Surrogate-model predictions

| compound | system | theory | binding energy (positive if they attract) (Ca_Hf(0) + Mn_Hf(+1) → Ca_Hf–Mn_Hf(+1)) [eV] |
|---|---|---|---|
| monoclinic HfO2 | Ca_Hf-Mn_Hf pair | ML-HSE06 | 0.6 |